Estimates, from a fitted model

Columns: ML-estimated fundamental gap [eV]; ML-estimated melting point T_m [K]; ML-estimated linear thermal expansion coefficient [10⁻⁶/K]
HoCsSe2 is 3.05, 1731, 16
Ru3K4B6O17 is 1.89, 1233, 17
Lu0.7Yb0.3VO4 is 3.61, 2059, 4.1
AgAlSi0.3Ge0.7Te4 is 1.01, 948, 10
Cr0.95S0.05FeBi2O6 is 2.09, 1388, 7.5
AgBaS3Sc is 2.24, 1523, 14
FeYb3SN3O13 is 2.70, 1052, 13
Ca2Zr7O16 is 5.29, 2473, 8
SrS0.99Te0.01 (space group Fm-3m) is 4.28, 2563, 14
TlYTe4O10 is 3.55, 1080, 16
Cd2Mg6K4S9Se is 3.45, 1385, 16
YbH4C5O8 is 3.55, 667, 17
Na10Si3Ga6 is 0.76, 788, 30
ScLi5S4 is 3.19, 1556, 20
Sr2YbTaO6 is 3.96, 2640, 8
Fe0.4Co1.6O3 is 1.26, 1656, 9
Ga0.94In0.06As0.28Sb0.72 is 0.65, 1010, 6.7
HgSrGeS4 is 3.01, 1172, 13
FeMn3K2Te3Se2 is 0.95, 1145, 21
TlNaAs2S4 is 2.23, 672, 24
Cu2CdGe0.92Sn0.08S4 is 1.93, 1233, 9
SnKPO5 is 4.90, 1535, 10
Sn2Rb2Br3Cl3 is 2.72, 556, 29
IMoNa3O4 is 4.11, 1015, 26